| Crystal | Space group | Case | Functional | Remark | Result |
|---|---|---|---|---|---|
| AuIn2 (111) contact to monolayer BiOBr | - | - | ML-r2SCAN+rVV10 with HSE06 band edges | this method failed a lab check | electron barrier height -0.41 eV |
| Cd2Ge7O16 | P42/m, No. 84 | V_O defect | ML-r2SCAN with HSE06 band edges | further charges may be stable | (+/0) level relative to the valence band maximum 2.95 eV |
| BeSeTeZn | R3m, No. 160 | Zn_Te defect | ML-r2SCAN with HSE06 band edges | further charges may be stable | (+/0) level relative to the valence band maximum 0.92 eV |
| PtSe | P-3m1 | - | ML-r2SCAN+D4 | - | bulk modulus K 60 GPa |